Within ML-r²SCAN+rVV10, Cs2KFe3Te6 (I4/mmm) is found to have an electron band mass of 2.50 m_e.
Within an ML model of a dielectric-dependent hybrid + SOC, the PbTi<sub>0.25</sub>Sn<sub>0.75</sub>O<sub>3</sub>/Pb<sub>0.5</sub>Ca<sub>0.5</sub>ZrO<sub>3</sub> heterojunction on a (001) SrTiO<sub>3</sub> substrate (remark: this method failed a lab check) is found to have a valence band offset of the first layer with respect to the second layer of -0.48 eV.
Within ML-r²SCAN+rVV10, amorphous aluminum indium oxide (Al<sub>0.5</sub>In<sub>0.5</sub>O<sub>1.5</sub>) (remark: a learned potential made the glass) is found to have a material density of 5.17 g cm⁻³.
Within ML-r²SCAN with HSE06 band edges, a Te-site vacancy in Bi<sub>2</sub>TeS<sub>2</sub> (R3m, No. 160) (Δμ at the growth limit of lowest defect ΔH<sub>f</sub>) (remark: further charges may be stable) is found to have a defect formation energy E^f for a mid-gap Fermi level of 0.51 eV.
ZrRh<sub>3</sub> on BAs(110) was studied in ML-r²SCAN with HSE06 band edges (remark: this method failed a lab check), where its n-type Schottky barrier equals 1.47 eV.
Within ML-r²SCAN+rVV10 with HSE06 band edges, the CaZrO<sub>3</sub>(001)/CuZn(110) interface is found to have an n-type Schottky barrier of 1.93 eV.
SrZnNiO3 (Pmmn) was studied in ML-PBEsol+U (remark: without LO-TO splitting), where its highest Γ-point phonon frequency equals 610 1/cm.
Nb<sub>2</sub>AlC on AlGaN<sub>2</sub>(0001) was studied in ML-r²SCAN with HSE06 band edges (remark: this method failed a lab check), where its n-type Schottky barrier equals 1.63 eV.
Sr<sub>2</sub>TaSn<sub>2</sub>FeO<sub>7</sub> (Ima2, No. 46) was studied in ML-hybrid DFT (HSE06), where its predicted energy band gap equals 1.60 eV.
A Te-site vacancy in SrSc<sub>2</sub>Te<sub>4</sub> (Cmcm, No. 63) (Δμ at the growth limit of lowest defect ΔH<sub>f</sub>) was studied in ML-r²SCAN+rVV10 with HSE06 band edges (remark: further charges may be stable), where its defect formation energy E^f for a mid-gap Fermi level equals 0.86 eV.
Within ML-r²SCAN+rVV10, ZnGeP<sub>2</sub>(110) with a CaCd<sub>2</sub>As<sub>2</sub>(10-11) overlayer (remark: this method failed a lab check) is found to have a work of separation per unit area of 0.66 J/m².
Within ML-DFT (r2SCAN), Pd<sub>4</sub>Cu (P4/mbm, No. 127) is found to have a shear modulus of 52 GPa.
the crystalline Nb<sub>3</sub>HfC<sub>4</sub>–a-ZrO<sub>2</sub> interface was studied in ML-DFT (r2SCAN) (remark: a learned potential made the glass), where its work per unit area to separate the interface without relaxation equals 1.91 J/m².
The (0001) surface of Ta3NiB5 (P-62c) was studied in an ML model of the study of adsorption in HSE06+D4 (starting from r²SCAN's structures), where its O adsorption energy (HSE06+D4) equals -0.52 eV.
Ti<sub>2</sub>O(01-11) with a W<sub>5</sub>Si<sub>3</sub>(101) overlayer was studied in ML-r²SCAN+rVV10 (remark: this method failed a lab check), where its work of separation per unit area equals 3.80 J/m².
P42/mnm TaO2(110) on P21/c Tb2GeO5(010) was studied in ML-r²SCAN+rVV10 with HSE06 band edges (remark: this method failed a lab check; 4f levels left out), where its n-type Schottky barrier equals 1.20 eV.
Rb<sub>2</sub>Se<sub>3</sub>(110) on top of Ca<sub>2</sub>SnO<sub>4</sub>(101) was studied in ML-r²SCAN+rVV10 with HSE06 band edges, where its valence band offset of the film with respect to the substrate equals 1.68 eV.
Ca<sub>2</sub>ScTaO<sub>6</sub> (R3, No. 146) was studied in ML-DFT (r2SCAN), where its ε<sub>inf</sub> equals 4.14.
Within ML-r²SCAN+rVV10, Ca<sub>2</sub>YNi (P2/m, No. 10) is found to have a heat of formation of -0.07 eV per atom.
Within ML-DFT (r2SCAN), V<sub>5</sub>Si<sub>3</sub> on ZnSe(110) is found to have a specific interface energy γ<sub>i</sub> of 1.61 J/m².
Within ML-hybrid DFT (HSE06), LiTiNbO5 (Pnma) is found to have an ε<sub>inf</sub> of 4.07.
Antisite S on the Hg sublattice in Hg<sub>3</sub>BeS<sub>4</sub> (P-3, No. 147) was studied in ML-hybrid DFT (HSE06) (remark: further charges may be stable), where its (0/-1) thermodynamic transition level above the valence band edge equals 1.25 eV.
Within ML-DFT (r2SCAN), Cs<sub>4</sub>CuAuC<sub>2</sub> (C2/m, No. 12) is found to have an electron band mass of 0.52 m_e.
Within ML-hybrid DFT (HSE06), LaTb<sub>2</sub>Se<sub>4</sub> (Cmcm, No. 63) (remark: 4f levels left out) is found to have a predicted energy band gap of 0.00 eV.